Within ML-HSE06, a-S$_{0.6}$Te$_{0.15}$Sb$_{0.13}$Si$_{0.12}$ (remark: a learned potential made the glass) is found to have a predicted E$_{gap}$ (excl. tail states) of 2.10 eV.

Within ML-r2SCAN+rVV10, Rb$_{2}$AuGaH$_{6}$ (Cm) is found to have a predicted E$_{g}$ of 3.70 eV.